Learned estimates of DFT results for materials that may not exist (not first-principles results)

Q: What does ML-HSE06 on a learned potential's paths give for migration of the mercury interstitial in tetragonal copper mercury aluminum selenide CuHg2AlSe4 (space group I-4, No. 82) (ion charge: 1, path: the easiest)?
A: The migration barrier is 0.4 eV.